# Neural-network predictions for known or invented materials (not calculations)

Formula	Symmetry	Case	Theory	Remark	Result
Ag2Ta2Se5	R-3m	-	ML-r2SCAN+rVV10	-	TD 170 K
hafnium silicate	No. 141	F_O, growth conditions giving the lowest defect formation energy	ML-r2SCAN with HSE06 band edges	further charges may be stable	defect formation energy at the valence band maximum (q = -1) 7.87 eV
FrIO4	No. 88	-	ML-r2SCAN meta-GGA	-	electron DOS mass mde 0.60 m₀
MgCoSnO4	Imma	-	ML-r2SCAN+U	-	mean-field critical temperature 23.4 K
Sr3MgPtO6	No. 167	-	ML-r2SCAN meta-GGA	-	ω_max 656 1/cm
Sr3Ca3Zr2Re4As12	No. 4	-	ML-r2SCAN shifted to the HSE06 gap	-	n(589 nm) 4.26
diindium pentatelluride	No. 12	-	ML-r2SCAN+rVV10	-	magnetic moment per atom 0.000 μB/atom
Sr4SbPBr2	No. 10	-	ML-r2SCAN+rVV10 shifted to the HSE06 gap	-	theoretical maximum power conversion efficiency of a 0.5 μm thick solar cell from direct absorption 23.1 %